Ag3PO4 (C2/c) | ML-r²SCAN | static dielectric constant ε0: 9.5
a-W0.43Ni0.37Rh0.2 | ML-r²SCAN (remark: a learned potential made the glass; the modulus is about 15% above a fully relaxed glass's) | modulus of elasticity: 179 GPa